Within ML-r2SCAN+rVV10, Na2HfHg2PdCl10 (space group #148) is found to have a longitudinal sound speed of 2.64 km/s.